{"compound": "Mo", "space_group": "Im-3m, no. 229", "system": "dilute Zr solute", "method": "ML-r2SCAN", "enthalpy of dissolution of the solute from its elemental form [eV]": -0.18}
{"compound": "Ag5 Cd8 In8 Li3 S24", "space_group": "P2, no. 3", "system": "neutral Ag-site vacancy, silver chemical potential at its upper limit", "method": "ML-r2SCAN", "formation energy [eV]": 1.25}
{"compound": "SnO(001) [P4/nmm] covered by AlInN2(100) [Pmc2_1] [wurtzite (11-20)]", "method": "ML-r²SCAN+rVV10", "remark": "this method failed a lab check", "work of interfacial separation [J m-2]": 0.77}
{"compound": "P63/mmc Tl(0001) on F-43m MgTe(111)B", "method": "ML-r²SCAN+rVV10", "remark": "this method failed a lab check", "work of interfacial separation [J m-2]": 0.52}
{"compound": "Rb4Ba3Pd3OF14", "space_group": "P3", "method": "ML-r2SCAN", "CBM effective mass [mₑ]": 14.2}
{"compound": "ZnS(001)/Ba interface", "method": "ML-r2SCAN", "interfacial energy γ [J m-2]": -4.17}
{"compound": "amorphous Si69Al31 oxynitride with 93% N", "method": "ML-r²SCAN with HSE06's shift", "remark": "a learned potential made the glass; this method failed a lab check", "estimated Tauc gap [eV]": 4.55}
{"compound": "amorphous Si52H48 (1.643 g/cm3)", "method": "ML-r²SCAN+rVV10", "remark": "a learned potential made the glass", "E_form [eV atom⁻¹]": 0.15}